Properties predicted by machine learning for known or invented materials (not first-principles results).

Calculations on In0.25Ga0.75As/GaAs0.4375P0.5625 on GaAs(001) with ML-HSE06 + spin-orbit coupling (remark: this method failed a lab check) yield a valence band offset (In₀.₂₅Ga₀.₇₅As relative to GaAs₀.₄₃₇₅P₀.₅₆₂₅) of 0.3 eV.
With ML-HSE06 + spin-orbit coupling, we obtain for the Mg₀.₇₅Cd₀.₂₅S₀.₄₃₇₅Te₀.₅₆₂₅–AlPSb (Sb fraction 0.6875) heterointerface, (110) orientation, at the in-plane lattice constant of InP₀.₉₃₇₅Sb₀.₀₆₂₅ (remark: this method failed a lab check) a valence band offset (Mg₀.₇₅Cd₀.₂₅S₀.₄₃₇₅Te₀.₅₆₂₅ relative to AlP₀.₃₁₂₅Sb₀.₆₈₇₅) of -1.0 eV.
With ML-HSE06 + spin-orbit coupling, we obtain for the InGaAs (In fraction 0.625)–In₀.₅Al₀.₄₃₇₅Ga₀.₀₆₂₅As heterointerface, (001) orientation, at the in-plane lattice constant of GaAs₀.₃₁₂₅Sb₀.₆₈₇₅ (remark: this method failed a lab check) a valence band offset (In₀.₆₂₅Ga₀.₃₇₅As relative to In₀.₅Al₀.₄₃₇₅Ga₀.₀₆₂₅As) of 0.2 eV.
Calculations on GaAs0.8125Sb0.1875/In0.75Al0.25As on Zn0.625Cd0.375Se(001) with ML-HSE06 + spin-orbit coupling (remark: this method failed a lab check) yield a valence band offset (GaAs₀.₈₁₂₅Sb₀.₁₈₇₅ relative to In₀.₇₅Al₀.₂₅As) of 0.2 eV.